According to ML-DFT (r2SCAN), Pt2Al2Sn (Pmmn, #59) has a plasma frequency ωp of 5.9 eV.

At the ML-r2SCAN+rVV10 level, Y8NTe3S3 (R-3m, #166) shows a plasma frequency ωp of 2.3 eV.